the amorphous SiO2/HfO2 interface modified by an oxide layer of 50 at.% P and 50 at.% Sr on a cation basis was studied in ML-r²SCAN (remark: a learned potential made the glass; this method failed a lab check; the HfO2 is largely crystalline), where its ΔVT equals -0.69 V. the amorphous SiO2/HfO2 interface modified by an oxide layer of 50 at.% Eu and 50 at.% Nb on a cation basis was studied in ML-r²SCAN (remark: a learned potential made the glass; this method failed a lab check; the HfO2 is largely crystalline), where its ΔVT equals -0.24 V.